Estimates, from a fitted model

Columns: ML-estimated volume per atom [Å³]; ML-estimated Young's modulus [GPa]; ML-estimated θ_D [K]; ML-estimated bulk modulus K [gigapascals]; ML-estimated ΔH_f [eV per atom]
La₂B₅F₂₁ | 12.99 47.3 321 39.2 -3.51
Na₂LaCuF₇ | 13.30 66 350 54 -3.21
Tl₃Pr₃P₄S₁₆ | 24.5 41.1 215 30.9 -1.04
Nb₃.₉₂Ta₀.₀₈N₄.₆O₀.₄₈ | 10.80 396 549 285 -1.29
CeIn (Pm3̄m, cubic) | 29.6 60 177 53 -0.58
Ce₃Ge₂Ni₆ | 16.66 107 268 103 -0.60
Eu₃Al₄Fe₂Si₉Ru₃ | 16.65 170 394 118 -0.61
MnV₂Pb₂S₈ | 21.8 44.7 214 36.6 -0.78